According to ML-r²SCAN+rVV10, RbCrP$_{2}$Se$_{6}$S (C2, no. 5) (absolute temperature 300 K) has a κ$_{lat}$ without phonon-isotope scattering of 0.6 W/(m K).
According to ML-r2SCAN meta-GGA, CsAlTe$_{2}$Pb$_{12}$S$_{21}$ (R$\bar{3}$, no. 148) (absolute temperature 300 K) has a κ$_{lat}$ without phonon-isotope scattering of 0.5 W/(m K).
At the ML-r²SCAN+rVV10 level, Sr$_{2}$Al$_{4}$SnSe$_{4}$S$_{5}$ (R3m, no. 160) (absolute temperature 300 K) shows a κ$_{lat}$ without phonon-isotope scattering of 1.3 W/(m K).
At the ML-r2SCAN meta-GGA level, Al$_{3}$CrSe$_{6}$ (R3, no. 146) (absolute temperature 300 K) shows a κ$_{lat}$ without phonon-isotope scattering of 5 W/(m K).
At the ML-r²SCAN+U level, Zn$_{2}$La$_{2}$CdTe$_{2}$O$_{12}$ (R$\bar{3}$, no. 148) (absolute temperature 300 K) shows a κ$_{lat}$ without phonon-isotope scattering of 2.6 W/(m K).
At the ML-r²SCAN+rVV10 level, CsNa$_{2}$TlI$_{4}$ (P2/m, no. 10) (absolute temperature 300 K) shows a κ$_{lat}$ without phonon-isotope scattering of 0.4 W/(m K).
According to ML-r2SCAN meta-GGA, Na$_{2}$HPO$_{3}$ (P2$_{1}$/c, no. 14) (absolute temperature 300 K) has a κ$_{lat}$ without phonon-isotope scattering of 1.7 W/(m K).
According to ML-r2SCAN meta-GGA, LiCo$_{5}$S$_{8}$ (F$\bar{4}$3m, no. 216) (absolute temperature 300 K) has a κ$_{lat}$ without phonon-isotope scattering of 19 W/(m K).
At the ML-r2SCAN meta-GGA level, Sr2ZnIn2N4 (Cmc21) (at 300 K) shows a κ$_{lat}$ without phonon-isotope scattering of 5 W/(m K).
At the ML-r2SCAN meta-GGA level, Sr$_{2}$AlH$_{7}$ (C2/c, no. 15) (absolute temperature 300 K) shows a κ$_{lat}$ without phonon-isotope scattering of 4 W/(m K).
According to ML-r2SCAN meta-GGA, SrAg$_{2}$Ta$_{2}$O$_{7}$ (Immm, no. 71) (absolute temperature 300 K) has a κ$_{lat}$ without phonon-isotope scattering of 2.4 W/(m K).
At the ML-r²SCAN+rVV10 level, GaAl3Sb4 (P-43m) (temperature: 300) shows an average LTC at 300 K excluding isotope scattering, from r2SCAN Boltzmann transport calculations of 43 W/(m K).
At the ML-r2SCAN meta-GGA level, ZnHfN$_{2}$ (P3m1, no. 156) (absolute temperature 300 K) shows a κ$_{lat}$ without phonon-isotope scattering of 9 W/(m K).
At the ML-r2SCAN meta-GGA level, Ni$_{4}$Nb$_{2}$O$_{9}$ (P$\bar{3}$c1, no. 165) (absolute temperature 300 K) shows a κ$_{lat}$ without phonon-isotope scattering of 7 W/(m K).
At the ML-r²SCAN+U level, Li$_{2}$AuF$_{5}$ (C2/c, no. 15) (absolute temperature 300 K) shows a κ$_{lat}$ without phonon-isotope scattering of 1.6 W/(m K).
According to ML-r2SCAN meta-GGA, ErRbTe$_{2}$ (R$\bar{3}$m, no. 166) has an average LTC at 300 K excluding isotope scattering, from r2SCAN Boltzmann transport calculations of 2.5 W/(m K).
At the ML-r2SCAN meta-GGA level, YTaSeSO (C2/m, no. 12) (absolute temperature 300 K) shows a κ$_{lat}$ without phonon-isotope scattering of 8 W/(m K).
According to ML-r²SCAN+rVV10, SnGe$_{4}$Te$_{5}$ (Immm, no. 71) (absolute temperature 300 K) has a κ$_{lat}$ without phonon-isotope scattering of 2.1 W/(m K).
At the ML-r2SCAN meta-GGA level, ScTaO4 (I41md) shows an average LTC at 300 K excluding isotope scattering, from r2SCAN Boltzmann transport calculations of 9 W/(m K).
According to ML-r²SCAN+U, Rb$_{4}$Na$_{2}$Hg$_{4}$PbF$_{18}$ (P2$_{1}$/c, no. 14) (absolute temperature 300 K) has a κ$_{lat}$ without phonon-isotope scattering of 0.6 W/(m K).
At the ML-r²SCAN+rVV10 level, Ba3HfSe5 (C2/c) (at 300 K) shows a κ$_{lat}$ without phonon-isotope scattering of 0.8 W/(m K).
According to ML-r2SCAN meta-GGA, K$_{8}$La$_{7}$AsC$_{7}$O$_{31}$ (P2$_{1}$2$_{1}$2$_{1}$, no. 19) (absolute temperature 300 K) has a κ$_{lat}$ without phonon-isotope scattering of 0.8 W/(m K).
According to ML-r²SCAN+rVV10, Ag$_{2}$MgSnTe$_{3}$S (Cm, no. 8) has an average LTC at 300 K excluding isotope scattering, from r2SCAN Boltzmann transport calculations of 0.8 W/(m K).
At the ML-r2SCAN meta-GGA level, Mg3(AsO4)2 (P21/c) (at 300 K) shows a κ$_{lat}$ without phonon-isotope scattering of 7 W/(m K).